These calculated values have been blurred a little, so none is exact

At the approximate HSE level, Sc on Hf's site next to Ti on Hf's site in HfO2 (Pca21) shows a binding energy E_b for (Sc_Hf–Ti_Hf)[0] from Sc_Hf[0] + Ti_Hf[0] (positive if bound) of 0.23 eV.
According to approximate HSE, Y on Al's site next to a vacancy of N in wurtzite AlN (P63mc) has a binding energy E_b for (Y_Al–Vac_N)[+1] from Y_Al[0] + Vac_N[+1] (positive if bound) of 0.98 eV.
According to approximate HSE, a sulfur-vacancy complex (S_Ge–Vac_Ge) in Ge has a binding energy E_b for (S_Ge–Vac_Ge)[-2] from S_Ge[0] + Vac_Ge[-2] (positive if bound) of 2.5 eV.
According to approximate HSE, a pair made of iron on the gallium site and lithium on the gallium site (Fe_Ga–Li_Ga) in beta-Ga₂O₃ (C2/m, #12) has a binding energy E_b for (Fe_Ga–Li_Ga)[+1] from Fe_Ga[0] + Li_Ga[+1] (positive if bound) of 0.2 eV.
According to approximate HSE, a pair made of a substitutional aluminum atom and a substitutional aluminum atom (Al_C–Al_C) in cubic C (Fd3̄m, #227) has a binding energy E_b for p-type limit, E_F = E_v (positive if bound) of 3.36 eV.
According to approximate HSE, a pair made of gallium on the zirconium site and silicon on the zirconium site (Ga_Zr–Si_Zr) in baddeleyite (ZrO₂) has a binding energy E_b for neutral pair from neutral constituents (positive if bound) of 1.59 eV.
According to approximate HSE, Zr on Si's site next to interstitial O in α-quartz SiO2 (P3221) has a binding energy E_b for E_F = E_v + E_g/2 (positive if bound) of 0.11 eV.
According to approximate HSE, As on N's site next to interstitial N in wurtzite GaN (P63mc) has a binding energy E_b for E_F = E_v + E_g/2 (positive if bound) of -0.21 eV.